# Properties predicted by machine learning for materials that may not exist (not first-principles results)

We ran ML-r2SCAN with HSE06 band edges on a Zr₅Te₄/F-terminated diamond(001) Schottky contact (remark: this method failed a lab check) and found that its electron barrier is 0.61 eV.
We ran ML-r²SCAN on the Pt₄Cu₅Si (112) surface (C222) and found that its work function is 5.04 eV.